Approximate values from a learned model for possibly hypothetical materials (not calculations):

When N migration by the interstitial mechanism in ZrW2N4 [P-31m] (path: the easiest) is calculated with ML-r2SCAN on a learned potential's paths, the migration barrier Em is 1.73 eV. We ran ML-r2SCAN+rVV10 with HSE06 band edges on cubic antiperovskite Ca3PN(110) contacted by L12 VRh3(111) (remark: this method failed a lab check) and found that its electron Schottky barrier is 1.51 eV. When Y3Ni8Ga [R3m] is calculated with ML-r2SCAN meta-GGA, the bare plasma frequency ωpl is 2.43 eV. When Os(0001) on V2O5(001) (shcherbinaite structure) is calculated with ML-r2SCAN+rVV10 with HSE06 band edges, the electron Schottky barrier is 0.47 eV. We ran an ML model of a dielectric-dependent hybrid with spin–orbit coupling on the LaScO3/CaTiO3 heterojunction grown on KNbO3(001) (remark: this method failed a lab check) and found that its hole barrier from LaScO3 into CaTiO3 is -0.11 eV. We ran ML-DD-r2SCANH with spin-orbit coupling on Na5TcO6 [C2/m] and found that its predicted energy gap is 3.67 eV. When Cs2YInBr6 [Fm-3m] is calculated with ML-r2SCAN+rVV10, the hole effective mass is 0.60 mₑ. We ran ML-r2SCAN+rVV10 on Rb2TiBr6 [Fm-3m] and found that its predicted energy gap is 1.78 eV. When AgBiCr2O8 [P21/m] is calculated with ML-HSE06+D3, the ε(0) is 18.0. We ran ML-r2SCAN+rVV10 on amorphous Ge53In11S27Te9 (remark: a learned potential made the glass) and found that its ρ is 4.79 g/cm^3. When a neutral Se vacancy in Ag2CdTiSe4 [I-42m] (Se-rich) is calculated with ML-r2SCAN+rVV10, the formation energy is 2.42 eV. We ran ML-r2SCAN with HSE06's shift on amorphous Hf48Ti25Al20La7 oxynitride with 40% N (remark: a learned potential made the glass; this method failed a lab check) and found that its predicted optical gap E_opt from Tauc extrapolation is 3.31 eV.